| formula | symmetry | case | theory | remark | result |
|---|---|---|---|---|---|
| Ta2V3O12 | Pbcn | (010) facet | ML-DFT-r2SCAN | - | work function 5.87 eV |
| HgAlF4 | P-1 | - | ML-r2SCAN+rVV10 | - | average electron effective mass 0.93 m₀ |
| interface of GaAs with Ga0.5625Al0.4375As, (001) orientation, at the in-plane lattice constant of GaAs0.875P0.125 | - | - | ML-HSE06 with spin–orbit coupling | this method failed a lab check | VBM of GaAs relative to Al0.4375Ga0.5625As 0.26 eV |
| NbZnGa2 | P4/mmm | - | ML-DFT (LDA) | - | estimated E_gap 0.00 eV |
| NiGe(101)/PrBr3(10-10) | - | - | ML-r2SCAN+rVV10 with HSE06 band edges | this method failed a lab check; 4f levels left out | E_c − E_F at the interface 1.27 eV |
| hexagonal NbN(10-10)/Ge2Sb2Te5(0001) | - | - | ML-r2SCAN+rVV10 with HSE06 band edges | this method failed a lab check | E_c − E_F at the interface 0.55 eV |
| HfO2–crystalline W3Ni interface | - | - | ML-DFT-r2SCAN | a learned potential made the glass | work of separation with slabs frozen at the interface geometry 2.96 J m-2 |
| SrPdF6 | P-1 | at 300 K | ML-DFT-r2SCAN | - | isotope-pure lattice thermal conductivity (LTC) 1.40 W/mK |
| Gd2Mo4O15 | P21/c | - | ML-r2SCAN+U | without LO-TO splitting | highest-frequency Γ mode without LO–TO splitting 993 1/cm |
| AgSb(PS4)2 | R-3c | - | ML-DFT-r2SCAN | - | incompressibility 19.8 GPa |
| C30H32N2O8 | P-1 | - | ML-DFT-r2SCAN | - | m_h 10.9 m₀ |
| ZrCr2 on diamond(111) | - | - | ML-DFT-r2SCAN | - | interfacial energy γ 2.71 J m-2 |